Estimates for ideal, clean interfaces

cubic Cu3TaSe4(100) deposited on tetragonal BaMoO4(001) | ML-estimated r2SCAN+rVV10 | W_sep: 0.73 J m⁻²